The numbers that follow are not calculations or measurements: all are machine-learned estimates of what the specified method would give. Some random noise has been added.

Within the ML-r2SCAN approximation, the separation energy per unit area (after relaxation, impurity kept on the side that minimizes the energy) for a film of Cr(110) on ZrO2(111) (baddeleyite structure) with O at 8.1 atoms per nm² at the interface (remark: not checked against measurements) takes the value about 1.48 J/m².
ML-HSE06 puts the binding energy for substitutional Br on the O site adjacent to Sb at a site normally held by Cu in Cu2O (remark: all defects neutral) at 1.30 eV.
Next is the Co_i defect at the interface between Hf and Si(001) (remark: an idealized interface), where ML-r2SCAN puts the interfacial segregation energy at about -2.4 eV.
The film-substrate work of separation (including relaxation, with the impurity remaining on the surface where it is more stable) obtained with ML-r2SCAN for Cr(110) in contact with Fe2P-type Pd2Si(10-11) across an interface containing N impurities at 9.4e14 cm⁻² (remark: not checked against measurements) is 1.3 J/m2.
The predicted relaxed separation energy per unit area for the Pt(111)-on-wurtzite-type ZnO(11-20) interface carrying H at a dose of 1.4e15 cm^-2 (remark: this method failed a lab check: a work of adhesion's change between two substrates), using ML-r2SCAN+rVV10, is about 2.0 J/m².
Within the ML-HSE06 approximation, the defect binding energy (pair and separate parts all uncharged, positive means bound) for the first-neighbour pair formed by Co at a site normally held by Zn and one Sn atom in place of a host Zn atom in ZnO takes the value about 1.48 eV.
For the Co(0001)/fluorite-type ThO2(111) interface with 1.1e15 atoms/cm² of S (remark: this method failed a lab check: a work of adhesion's change between two substrates), the separation energy per unit area (after relaxation, impurity kept on the side that minimizes the energy) expected from ML-r2SCAN+rVV10 is 0.5 J/m².
The value we adopt for the ML-HSE06 attachment energy (one extra neutral interstitial joining a neutral cluster, positive if bound) of the complex formed when an extra Li atom between lattice sites joins a dopant-vacancy complex of composition Se2V in silicon is 1.68 eV.
Our ML-HSE06 estimate of the pair binding strength (energy by which the neutral pair lies below its separate neutral constituents) for a pair of adjacent defects in zinc-blende AlAs comprising the Fe_Al substitutional defect and substitutional Ru on the Al site is 0.8 eV.
Turning to N on the Si sublattice at the plane of contact between amorphous Ga0.7La0.3O1.5 and Si(001) (remark: an idealized interface; a learned potential made the glass), the ML-r2SCAN segregation energy (best interface site versus semiconductor bulk, negative values favour pile-up) amounts to about -2.1 eV.
Evaluating the binding energy (cost of moving the two defects far apart, all species neutral) for the nearest-neighbour pair of one La atom in place of a host Si atom and a single Pt interstitial in Si (Fd-3m) with ML-HSE06 gives 2.7 eV.
